CaY2Cu2O6 [C2/c] was studied in ML-r²SCAN, where its C12 equals 100 GPa.